Surrogate-model predictions

We ran ML-HSE06 on the first-neighbour pair formed by Nb at a site normally held by Hf and the As_Hf substitutional defect in monoclinic HfO2 and found that its complex binding energy for total charge 0 is 0.42 eV.